ML-r²SCAN+rVV10 with HSE06 band edges predicts that an As_Se center in monoclinic Ge₂OSe in No. 6 (growth conditions giving the lowest defect formation energy) (remark: further charges may be stable) has a formation energy ΔE_f with the Fermi level at the center of the bandgap of 0.2 eV.